## trigonal CaMg<sub>2</sub>Sb<sub>2</sub>(0001)/hexagonal WSe<sub>2</sub>(0001)
ML-r2SCAN+rVV10 results
remark: this method failed a lab check
W<sub>sep</sub>: 0.37 J m⁻²

## Pnnm PtGe2(010) on P-4m2 AlInAs2(100) [zincblende (110)]
ML-r2SCAN+rVV10 results
remark: this method failed a lab check
W<sub>sep</sub>: 1.35 J m⁻²

## rhombohedral RbSmO<sub>2</sub>(10-14)/orthorhombic Gd<sub>3</sub>NbO<sub>7</sub>(100)
ML-r2SCAN+rVV10 results
remark: this method failed a lab check
W<sub>sep</sub>: 1.48 J m⁻²

## cubic LuS(100)/orthorhombic Na<sub>3</sub>AgO<sub>2</sub>(001)
ML-r2SCAN+rVV10 results
remark: this method failed a lab check
W<sub>sep</sub>: 1.52 J m⁻²

## C49 ZrSi<sub>2</sub>(021)/fcc Cu(100), coincidence cell 4
ML-r2SCAN+rVV10 results
remark: this method failed a lab check
W<sub>sep</sub>: 2.94 J m⁻²

## orthorhombic RuP<sub>2</sub>(101)/tetragonal TiSb<sub>2</sub>(110)
ML-r2SCAN+rVV10 results
remark: this method failed a lab check
W<sub>sep</sub>: 2.51 J m⁻²

## orthorhombic NiFe<sub>2</sub>O<sub>4</sub>(100) [spinel (110)]/cubic TiC(100)
ML-r2SCAN+rVV10 results
remark: this method failed a lab check
W<sub>sep</sub>: 2.06 J m⁻²

## R-3m PtCoO2(01-12) on P21/c TaON(100)
ML-r2SCAN+rVV10 results
remark: this method failed a lab check
W<sub>sep</sub>: 1.75 J m⁻²